Estimates, from a fitted model

Each compound, then its ML-estimated electrical resistivity [μΩ cm]
Ca3Hg0.15NPb0.85: 390
Y8Al11: 79
YbRu<sub>2</sub>Pb: 43
SmOs<sub>2</sub>Si<sub>2</sub> (#139): 43
MoPtIn<sub>5</sub>: 68
Tm2Si3Rh: 90
Pr<sub>2</sub>InO: 60
K<sub>2</sub>As<sub>7</sub>Pd<sub>12</sub>: 74
NdSi3W: 100
V<sub>2</sub>MgN: 46
YBe<sub>4</sub>V<sub>2</sub>: 76
ScV<sub>6</sub>Ge<sub>6</sub>: 120
Na<sub>2</sub>Pt<sub>18</sub>Si<sub>17</sub>: 74
NbNi<sub>17</sub>Rh<sub>9</sub>: 19
Ir<sub>4</sub>Si<sub>13</sub>Sr<sub>3</sub> (#223): 140
LaSiNi<sub>3</sub>: 74
Al<sub>5</sub>Ge<sub>6</sub>Pd<sub>6</sub> (#229): 48
SrNi<sub>4</sub>P<sub>2</sub>: 52
HfNb<sub>2</sub> (#227): 56
SbFe: 260
Y<sub>0.9</sub>Lu<sub>0.1</sub>Ni<sub>2</sub>: 56
Ti<sub>5</sub>S<sub>8</sub>: 310
Co<sub>0.96</sub>Mn<sub>0.04</sub>Te<sub>1.77</sub>: 100
In<sub>2</sub>Sn: 20
YbNiPt<sub>3</sub>: 34
V5Si0.06Ge2.94: 230
LuRu<sub>3</sub>N: 43
Ca<sub>3</sub>Zn<sub>4</sub>Si<sub>4</sub>: 58
Ce0.65La0.35: 110
LaRuAl3: 77
GdNi2B2N: 47
YbNi<sub>4</sub>Ge<sub>2</sub>: 79